Source of all values: a machine-learned model estimating the named method's output, not calculations or measurements. Some random noise has been added.

Estimated DFT (r2SCAN) puts the segregation energy for the H_i defect at the CoSi (FeSi type)/SiGe(001) interface (remark: an idealized interface) at -1.5 eV.
For reference, the estimated DFT (r2SCAN) interface segregation energy (lowest-energy interface site minus semiconductor bulk site) for the NiGe/Si(001) interface with an interstitial lithium atom (remark: an idealized interface) is -0.8 eV.
With exchange and correlation described by estimated DFT (r2SCAN), the bulk-to-interface segregation energy for phosphorus on a host lattice site at the interface of Ca on Si(001) (remark: an idealized interface) is -1.5 eV.
Turning to vanadium incorporated on the Ge sublattice neighboring C incorporated on the Ge sublattice in zinc blende Si0.5Ge0.5 (#216, ordered arrangement of the alloy atoms), the estimated hybrid DFT (HSE06) binding energy Eb (positive if bound) for neutral pair from neutral constituents amounts to 0.5 eV.
In estimated hybrid DFT (HSE06), the E_bind (neutral defects, positive if bound) associated with a complex of barium at the silicon position and hydrogen at the germanium position in zincblende SiGe (F-43m, cubic, alloy in an ordered configuration) is about 3.4 eV.
The estimated r²SCAN+rVV10 number for the separation energy per unit area (after relaxation, impurity kept on the side that minimizes the energy) of NiAl(110) in contact with TiC(110) (rock salt structure) across an interface containing an amount of manganese equivalent to 1/4 ML (remark: this method has passed no lab check, and failed one on pairs that react) is 3.0 J/m².
For substitutional bismuth at the interface that Si(001) forms with VGe2 (CrSi2 type) (remark: an idealized interface), estimated DFT (r2SCAN) gives the segregation energy (dopant energy at the best interface site minus that inside the semiconductor) as -1.3 eV.
Evaluating the pairing energy (neutral defects, isolated defects minus complex) for the calcium-hafnium pair (Ca$_{\mathrm{Ge}}$–Hf$_{\mathrm{i}}$) in α-quartz germanium oxide with estimated hybrid DFT (HSE06) gives 7.5 eV.
